Predictions of a model fitted to DFT for possibly hypothetical materials (not simulated directly).

Calculations on MnAuAs (space group Pnma) with ML-DFT (r2SCAN) yield a largest atomic moment of 4.2 μB.